Estimated by a model fitted to DFT

Q: What does ML-r²SCAN+rVV10 give for Fm-3m Cu(100) on Immm Rb2PtS2(013) (remark: this method failed a lab check: work of separation)?
A: The ideal work of separation is 1.23 J m-2.

Q: What does ML-r²SCAN+rVV10 give for CrB-type TaB (010)/monoclinic CuAl (10-1)?
A: The ideal work of separation is 4.13 J m-2.

Q: What does ML-r²SCAN+rVV10 give for cubic AuZn (110)/face-centered cubic Al (100)?
A: The ideal work of separation is 2.18 J m-2.

Q: What does ML-r²SCAN+rVV10 give for Fm-3m Co(100) on Fm-3m TiN(100)?
A: The ideal work of separation is 2.64 J m-2.